Estimates from a network trained on simulations.

[ML-r2SCAN with HSE06 band edges] CoSn2/InP(110) (remark: this method failed a lab check): n-type barrier height = 0.37 eV
[ML-r2SCAN+U] monoclinic W3UO12 (space group C2/m, #12): formation enthalpy = -2.40 eV atom⁻¹